ML estimates for materials that may not exist (not first-principles results).

With ML-HSE06, we obtain for OsPd₂Pt₂N₄ (P1, no. 1) a predicted energy band gap of 0.00 eV. With ML-r²SCAN, we obtain for SrAl₅Co₂Cu₅Sn (I4mm, no. 107) a Drude plasma energy ħΩ_p of 3.91 eV. With ML-r2SCAN with HSE06's shift, we obtain for amorphous 82WO₃–18PbO (mol%) (remark: a learned potential made the glass; this method failed a lab check) a predicted Tauc optical gap of 4.01 eV. With ML-r²SCAN, we obtain for largely disordered BaTi on amorphous SiO2 (remark: a learned potential made the glass) an unrelaxed work of adhesion of 3.10 J/m2.